Machine-learning estimates, not calculations

Formula & System & Theory & Migration barrier [eV] \\
\hline
3C-SiC & N_C bound to a nearest-neighbour C vacancy carrying total charge -2 & surrogate HSE06 & 3.85 \\